Surrogate-model predictions

hexagonal La2O3, Ta_La–Sc_La center | surrogate hybrid DFT (HSE06) | binding energy (positive if they attract) (Sc_La(+1) + Ta_La(+2) → Sc_La–Ta_La(+3)) 0.17 eV
β-Ga2O3 [C2/m], Ba on Ga's site next to Be on Ga's site | estimated hybrid DFT (HSE06) | binding energy (positive if they attract) (between neutral defects) 1.44 eV
monoclinic ZrO2 [P2_1/c, monoclinic], Fe_i–S_O center | ML-estimated hybrid DFT (HSE06) (remark: shallow levels aren't counted) | transition level above valence band (+5/+4) 1.18 eV
3C-SiC, V_C-mediated Bi_C diffusion, q = +2 | estimated DFT (r2SCAN) | migration barrier 7.25 eV
Si, H_i–Co_i center | ML-estimated hybrid DFT (HSE06) | binding energy (positive if they attract) (Co_i(+1) + H_i(-1) → Co_i–H_i(0)) 1.27 eV
InGaZnO4 [P2/m, monoclinic], Fe_i–Ge_In center, long-range-ordered alloy | surrogate hybrid DFT (HSE06) | binding energy (positive if they attract) (between neutral defects) 0.2 eV
beta-Si3N4, K_i–Al_Si center | estimated hybrid DFT (HSE06) | binding energy (positive if they attract) (Al_Si(0) + K_i(+1) → Al_Si–K_i(+1)) 0.28 eV
ZnSe, O_Se–F_Se center | ML-hybrid DFT (HSE06) | binding energy (positive if they attract) (Fermi level at mid-gap) 0.24 eV